* RaNiCr2O8 in R-3: ML-r2SCAN+U shifted to the HSE06 gap predicted onset above band gap 0.072 eV
* Sr3Zn2Al in Pnma: ML-r²SCAN states at Fermi level 0.66 per eV per atom